Compound; Symmetry; Method; Bulk modulus B0 [GPa]
K₂Na₂Sr₂Cd₂PdSbSn₂; No. 6; ML-r2SCAN meta-GGA; 24.5